ML-r²SCAN predicts that MnAu3Zn2 (space group P4/mmm) has a solar absorptance of an opaque sample of 24 %.

ML-r2SCAN+rVV10 gives bcc Na (110) deposited on monoclinic CuAl (11-2) a Φ(Na) − Φ(CuAl) of -1.6 eV.

ML-r²SCAN predicts that MoWNbGe (space group F-43m) has a mass density of 12 g/cm^3.

ML-r2SCAN+rVV10 predicts that HfSeS (space group C2/m) has an estimated derivative of the band gap with respect to ln V of 3.7 eV.

ML-r²SCAN gives Ga4CuY2 (space group Amm2) an interband part of Im ε(ω) at a photon energy of 1.5 eV of 29.

ML-r²SCAN gives Pt2Ta2Ag3 (space group Pbcm) a best-axis ρλ of 11 ×10⁻¹⁶ Ω m².

ML-r²SCAN gives SnTi3Zr3GeC4 (space group P63/mmc) a root-mean-square Fermi velocity of 5.0 ×10⁵ m/s.

ML-r²SCAN gives RhRuCoTa (space group Pmmm) a reflectance at a wavelength of 550 nm of 61 %.

ML-r²SCAN gives GaBi8Au3 (space group P1) a longitudinal sound velocity of 2.5 km/s.

ML-r2SCAN with HSE06 band edges predicts that interstitial Cs in CsTmO2 (space group R-3m) (remark: further charges may be stable; 4f levels left out) has a charge-state transition level (+/0) under the CBM of 0.1 eV.

ML-r²SCAN gives SbNiGa5 (space group P4/mmm) an interband part of Im ε(ω) at a photon energy of 1.5 eV of 42.

ML-r²SCAN gives PbCaF6 (space group R-3) an electron Fröhlich parameter α_e of 6.

ML-r²SCAN gives Cr3VAs4 (space group Pm) a daylight transmission at 10 nm thickness of 28 %.

ML-r2SCAN+rVV10 gives Sc4Sb3 (space group I-43d) an average acoustic velocity of 3.1 km/s.

ML-r2SCAN+rVV10 shifted to the HSE06 gap predicts that ordered HfI1.5Br1.5 (space group Ibam) has a direct-transition absorption onset at α = 10 × 10⁴ cm⁻¹ of 1.2 eV.

ML-r²SCAN gives Ta10Si6C (space group P-31m) an interband part of Im ε(ω) at a photon energy of 0.5 eV of 79.

ML-r2SCAN+rVV10 shifted to the HSE06 gap gives RbLiUS3 (space group Cmcm) a static refractive index n(0) of 2.1.

ML-r2SCAN+U predicts that MnHfO4 (space group Cmmm) (at 300 K) has a percentage contribution of four-phonon processes to the scattering of heat-carrying phonons of 6.

ML-r2SCAN+rVV10 shifted to the HSE06 gap gives C8H8Br2F2 (space group P21/c) a direct-transition absorption onset at α = 1 × 10⁴ cm⁻¹ of 5.7 eV.

ML-r²SCAN predicts that In2SrSi2O8 (space group P21/c) has a hole DOS effective mass of 12 m_0.

ML-r²SCAN predicts that Zn2NbLa (space group Pmmn) has a maximum plasma energy ħω_p of 3.5 eV.

ML-r2SCAN+rVV10 with HSE06 band edges gives a Ni_Mg center in Sn2CdMgLa4P8 (space group C2/c) (in the growth environment that most promotes this defect) (remark: further charges may be stable) a defect formation energy at the valence band maximum (q = +1) of 1.4 eV.

ML-r²SCAN gives Zn23La6Sb (space group Fm-3m) a lightness (L*) of 83.

ML-r²SCAN predicts that amorphous Co39Mn35B26 (remark: a learned potential made the glass) has a mean bond length of 2.45 angstrom.

ML-r²SCAN predicts that Au3Ir2CrBa2 (space group Immm) has a hyperbolic bandwidth of 0.00 eV.

ML-r²SCAN gives YHg2SbO6 (space group C2/c) a splitting of the top two valence bands of 0.00 eV.

ML-r²SCAN gives Y5Sn2Ge (space group I4/mcm) an interband part of Im ε(ω) at a photon energy of 5 eV of 9.

ML-r²SCAN gives Th3MnSi5 (space group P-62m) an interband part of Im ε(ω) at a photon energy of 0.75 eV of 42.

ML-r2SCAN+rVV10 and r2SCAN predicts that Li6La7Bi8As3Au6 (space group I-43d) has a square of the largest thickness-shear coupling factor k of 0 %.

ML-r2SCAN+rVV10 gives C10H14O4 (space group C2) an elastic stiffness constant C13 of 10 GPa.

ML-r²SCAN predicts that Nb3Mo4Cr (space group P4/mmm) has a lowest unscreened intraband plasma energy over electric-field directions of 6.2 eV.

ML-DD-r2SCANH with spin-orbit coupling gives Y3Ga5O12 (space group Fdd2) a bandgap difference (lowest direct − fundamental, DD-r2SCANH) of 0.01 eV.